Estimates from a network trained on simulations (not calculations)

| Formula | Symmetry | Functional | Result |
|---|---|---|---|
| LaNiIn | P6_3mc, No. 186 | ML-r²SCAN | reflectivity for light of wavelength 650 nm 53 % |
| La8Mn7C8Sb | Cm, No. 8 | ML-GGA-PBEsol | E-modulus 120 GPa |